Learned estimates of DFT results for materials that may not exist (not simulated directly).

Formula & Symmetry & Case & Method & Remark & Result \\
\hline
titanium tungsten oxide TiWO5 & P-1, triclinic & - & ML-r2SCAN+rVV10 & - & G 69 GPa \\
palladium germanide PdGe4 & P3121, trigonal & - & ML-r2SCAN & - & ρ(300 K) 74 μΩ cm \\
AlSb(110) [F-43m] on BaSnO3(100) [Pm-3m] & - & - & ML-r2SCAN+rVV10 with HSE06 band edges & - & valence band offset ΔE_v (positive if lower in BaSnO3) 2.9 eV \\
Tm3B5O12 & Pmna, orthorhombic & Pd dopant on an O site & ML-r2SCAN with HSE06 band edges & further charges may be stable; 4f levels left out & (+/0) donor level above the valence band 3.2 eV \\
PbSnO3/BaSn0.5Zr0.5O3 heterojunction, pseudomorphic on NdScO3(001) & - & - & an ML model of a dielectric-dependent hybrid + SOC & this method failed a lab check & conduction band offset ΔE_c (positive if lower in PbSnO3) 2.7 eV \\
36.1Ga2O3–42.2SnO2–21.8ZnO glass (mol%) & - & - & ML-r2SCAN+rVV10 & a learned potential made the glass & ρ 5.8 g/cm3 \\
Sn0.125Si0.875/Ge0.84375Si0.15625 heterojunction, pseudomorphic on Si0.75Ge0.25(001) & - & - & ML-HSE06 + SOC & this method failed a lab check & valence band offset ΔE_v (positive if lower in Si0.15625Ge0.84375) -0.4 eV \\
amorphous Al2O3 with a VTl metal gate & - & - & ML-r2SCAN & a learned potential made the glass; this method failed a lab check & effective work function 4.0 eV \\
SbV3F9 & P-62m, hexagonal & - & ML-HSE06 & - & estimated energy band gap 0.0 eV \\
SrPt4Ga6 intermetallic & P-6m2, hexagonal & (30-31) slab & ML-RPBE & - & DFT (RPBE) adsorption energy for H* -0.1 eV \\
Al0.87Zr0.13O0.626N0.626 glass & - & - & ML-r2SCAN with HSE06's shift & a learned potential made the glass; this method failed a lab check & estimated Tauc optical gap 3.9 eV \\
HgZn7Te4S4 & C2/m, monoclinic & - & ML-r2SCAN+rVV10 & - & K_0 58 GPa \\
YSiPO6 & P312, trigonal & - & ML-r2SCAN & - & G 117 GPa \\
Y3MnGaS7 & P63 & - & ML-r2SCAN & without LO-TO splitting & highest-frequency Γ mode without LO–TO splitting 395 1/cm \\
Ga3Au2Cu3 intermetallic & Cmcm, orthorhombic & - & ML-r2SCAN & - & estimated energy band gap 0.0 eV \\
Zr6ReMg5 intermetallic & Cmmm, orthorhombic & (010) slab & ML-r2SCAN & - & work function 3.8 eV \\
In(101) coating on spinel-type MgAl2O4(001) & - & - & ML-r2SCAN+rVV10 with HSE06 band edges & - & electron injection barrier 3.0 eV \\
RbCl2F & P4/mmm, tetragonal & - & ML-HSE06 & - & optical dielectric constant 2.7 \\
SnBaSi3O9 & P-6c2, hexagonal & Nb dopant on a Sn site & ML-HSE06 & further charges may be stable & acceptor ionization energy (0/-) 5.2 eV \\
amorphous Si49Al24Ta20Ti7 oxynitride with 14% N & - & - & ML-r2SCAN & a learned potential made the glass & ΔE_f -2.7 eV per atom \\
β-AlIn0.25Ga0.75O3/β-Al1.5In0.25Ga0.25O3 on β-Al1.25Ga0.75O3(−201) & - & - & an ML model of a dielectric-dependent hybrid + SOC & this method failed a lab check & conduction band offset ΔE_c (positive if lower in β-AlIn0.25Ga0.75O3) 0.4 eV \\
MoSi2N4 monolayer contacted by Pt(111) & - & - & ML-r2SCAN+rVV10 & - & unrelaxed work of separation W_sep 0.5 J m⁻² \\
strontium manganese oxide SrMn3O4 & Pmmm, orthorhombic & (102) slab, from the bulk band edges & ML-HSE06 & - & ionization energy 3.9 eV \\
phosphorene monolayer contacted by In(001) & - & - & ML-r2SCAN+rVV10 with HSE06 band edges & this method failed a lab check & electron injection barrier 0.3 eV \\